Surrogate-model predictions

With ML-predicted r²SCAN+rVV10, we obtain for a CdSe(11-20) (P6$_3$mc)/Tm$_2$O$_2$S(01-11) (P-3m1) stack a work of separation W$_{sep}$ of 0.44 J m-2.

Calculations on a TiPtSn(100) (F-43m)/Ge(100) (Fd-3m) stack with ML-predicted r²SCAN+rVV10 yield a work of separation W$_{sep}$ of 2.09 J m-2.

With ML-predicted r²SCAN+rVV10, we obtain for a SrPd$_2$(100) (Fd-3m)/InAs(100) (F-43m) stack (remark: this method failed a lab check: work of separation) a work of separation W$_{sep}$ of 2.08 J m-2.

With ML-predicted r²SCAN+rVV10, we obtain for a K$_2$S(110) (Fm-3m)/Rb$_2$S(110) (Fm-3m) stack a work of separation W$_{sep}$ of 0.65 J m-2.

Calculations on Fm-3m Pt(110) on F-43m GaAs(111)A with ML-predicted r²SCAN+rVV10 (remark: this method failed a lab check: work of separation) yield a work of separation W$_{sep}$ of 3.26 J m-2.

Calculations on an YSb(100) (Fm-3m)/YNi$_2$(111) (Fd-3m) stack with ML-predicted r²SCAN+rVV10 yield a work of separation W$_{sep}$ of 1.95 J m-2.

With ML-predicted r²SCAN+rVV10, we obtain for a CuSe$_2$(101) (Pnnm)/ZnGa$_2$Te$_4$(100) (I-4) stack (remark: this method failed a lab check: work of separation) a work of separation W$_{sep}$ of 0.26 J m-2.

With ML-predicted r²SCAN+rVV10, we obtain for a Mg$_2$Ge(110) (Fm-3m)/KF(100) (Fm-3m) stack a work of separation W$_{sep}$ of 0.55 J m-2.

Calculations on a TiSi$_2$(001) (Cmcm)/SnNb$_2$O$_6$(100) (C2/c) stack with ML-predicted r²SCAN+rVV10 (remark: this method failed a lab check: work of separation) yield a work of separation W$_{sep}$ of 0.46 J m-2.

With ML-predicted r²SCAN+rVV10, we obtain for a Fe$_3$Si(110) (Fm-3m)/Nb(110) (Im-3m) stack a work of separation W$_{sep}$ of 4.5 J m-2.

With ML-predicted r²SCAN+rVV10, we obtain for a Sr$_3$GeO(100) (Pnma)/BaZnF$_4$(010) (Cmc2$_1$) stack a work of separation W$_{sep}$ of 0.76 J m-2.

Calculations on a Mo$_5$Si$_3$(110) (I4/mcm)/Bi$_{12}$SiO$_{20}$(100) (I23) stack with ML-predicted r²SCAN+rVV10 (remark: this method failed a lab check: work of separation) yield a work of separation W$_{sep}$ of 2.21 J m-2.

Calculations on a Pt(111) (Fm-3m)/Au(110) (Fm-3m) stack with ML-predicted r²SCAN+rVV10 yield a work of separation W$_{sep}$ of 2.9 J m-2.

Calculations on I4/mcm CoSn2(110) on P6/mmm YB2(10-11) with ML-predicted r²SCAN+rVV10 yield a work of separation W$_{sep}$ of 1.91 J m-2.

With ML-predicted r²SCAN+rVV10, we obtain for Al(001) on Al-ended LiAlO2(101) (γ-LiAlO2 structure) (remark: this method failed a lab check: a work of adhesion's change between two substrates) a work of separation W$_{sep}$ of 1.3 J m-2.

With ML-predicted r²SCAN+rVV10, we obtain for a Ca$_2$Si(001) (Pnma)/Si(100) (Fd-3m) stack a work of separation W$_{sep}$ of 1.97 J m-2.

Calculations on a Pd$_4$Se(100) (P-42$_1$c)/CaZn$_2$As$_2$(10-11) (P-3m1) stack with ML-predicted r²SCAN+rVV10 (remark: this method failed a lab check: work of separation) yield a work of separation W$_{sep}$ of 1.93 J m-2.

With ML-predicted r²SCAN+rVV10, we obtain for P-3m1 SrZn2P2(10-11) on Immm LiC(112) a work of separation W$_{sep}$ of 0.8 J m-2.

Calculations on the interface between Pd(111) and MgTiO$_3$(10−14) with ML-predicted r²SCAN+rVV10 (remark: this method failed a lab check: a work of adhesion's change between two substrates) yield a work of separation W$_{sep}$ of 1.16 J m-2.

Calculations on a HfS$_2$(0001) (P-3m1)/PbTi$_3$O$_7$(001) (P2$_1$/m) stack with ML-predicted r²SCAN+rVV10 yield a work of separation W$_{sep}$ of 0.43 J m-2.

With ML-predicted r²SCAN+rVV10, we obtain for a Nb$_3$Au(110) (Pm-3n)/La$_2$Zr$_2$O$_7$(110) (Fd-3m) stack (remark: this method failed a lab check: work of separation) a work of separation W$_{sep}$ of 1.59 J m-2.

With ML-predicted r²SCAN+rVV10, we obtain for an InGaAs$_2$(100) (P-4m2) [zincblende (110)]/CuAlTe$_2$(001) (I-42d) stack a work of separation W$_{sep}$ of 0.79 J m-2.

Calculations on ThTe(110) [Pm-3m] on Cu2ZnGeS4(110) [I-42m] with ML-predicted r²SCAN+rVV10 (remark: this method failed a lab check: work of separation) yield a work of separation W$_{sep}$ of 1.26 J m-2.

With ML-predicted r²SCAN+rVV10, we obtain for a Ta$_2$AlC(0001) (P6$_3$/mmc)/AlB$_2$(10-11) (P6/mmm) stack a work of separation W$_{sep}$ of 4.73 J m-2.

Calculations on a Cu$_3$Al(001) (Pmmn)/YZn(110) (Pm-3m) stack with ML-predicted r²SCAN+rVV10 yield a work of separation W$_{sep}$ of 2.77 J m-2.

With ML-predicted r²SCAN+rVV10, we obtain for a Nb$_2$C(100) (Pnma)/Pd$_5$B$_2$(201) (C2/c) stack a work of separation W$_{sep}$ of 3.87 J m-2.

With ML-predicted r²SCAN+rVV10, we obtain for Pm-3m ScAl3(111) on I4/mcm Nb5Si3(101) a work of separation W$_{sep}$ of 3.13 J m-2.

With ML-predicted r²SCAN+rVV10, we obtain for a ThRh$_3$(111) (Pm-3m)/BaAg$_2$(011) (Imma) stack a work of separation W$_{sep}$ of 1.96 J m-2.

With ML-predicted r²SCAN+rVV10, we obtain for a HgCdTe$_2$(100) (P-4m2) [zincblende (110)]/BiOBr(001) (P4/nmm) stack a work of separation W$_{sep}$ of 0.17 J m-2.

Calculations on a NbSe$_2$(0001) (P6$_3$/mmc)/CuI(10-10) (P6$_3$mc) stack with ML-predicted r²SCAN+rVV10 (remark: this method failed a lab check: work of separation) yield a work of separation W$_{sep}$ of 0.19 J m-2.

Calculations on a MoP$_2$(021) (Cmc2$_1$)/NbSb$_2$(10-1) (C2/m) stack with ML-predicted r²SCAN+rVV10 yield a work of separation W$_{sep}$ of 1.43 J m-2.

Calculations on the interface between La(001) and YTaO$_4$(010) with ML-predicted r²SCAN+rVV10 (remark: this method failed a lab check: a work of adhesion's change between two substrates) yield a work of separation W$_{sep}$ of 1.2 J m-2.